Rough figures, taken from calculations and perturbed at random.

In the case of Br as an interstitial at the interface of GaP on Si(001) (0.84×10¹⁴ per cm²), the E_seg (relative to bulk GaP) from approximate DFT (r2SCAN) is about -0.30 eV.
The approximate hybrid DFT (HSE06) value of the E_seg (relative to bulk Al0.5Ga0.5As) for Mn incorporated on Al or Ga sites at the Al0.5Ga0.5As/GaAs(001) heterojunction interface (impurity sheet density 1.56×10¹⁴ cm⁻²) is about -0.06 eV.
The predicted E_seg (relative to bulk Al0.5Ga0.5As) for carbon occupying the arsenic site at the boundary between the Al0.5Ga0.5As layer and the underlying GaAs(001) (impurity sheet density 0.78×10¹⁴ cm⁻²), using approximate DFT (r2SCAN), is -0.03 eV.
Entry for nitrogen occupying the phosphorus site at the boundary between the In0.5Al0.5P layer and the underlying In0.5Ga0.5P(001) (impurity sheet density 1.55×10¹⁴ cm⁻²): approximate hybrid DFT (HSE06) E_seg (relative to bulk In0.5Ga0.5P) = -0.61 eV.
For the E_seg (relative to bulk In0.25Ga0.75As) of Sb in place of As at the interface of In0.25Ga0.75As on GaAs(001) (1.56×10¹⁴ per cm²), approximate hybrid DFT (HSE06) yields about -0.1 eV.
Turning to Tl in place of Ge or Si at the interface of Si0.5Ge0.5 on Ge(001) (1.55×10¹⁴ per cm²) (remark: the alloy is an ordered stand-in), the approximate DFT (r2SCAN) interfacial segregation energy (Ge bulk reference) amounts to 0.05 eV.
